Machine-learning estimates, not calculations

Compound	Symmetry	Case	Theory	Remark	Result
HfO2	Pca21	complex of C occupying one O site and a single Lu atom replacing Hf at nearest-neighbour separation	ML-HSE06	shallow levels aren't counted	ε(+5/+3) − E_V 2.65 eV
sapphire (Al2O3)	-	complex of Ga on the Al site and substitutional Se on the O sublattice	estimated HSE06	-	binding energy (positive if they attract) (Ga_Al(0) + Se_O(+3) → Ga_Al–Se_O(+3)) 0.33 eV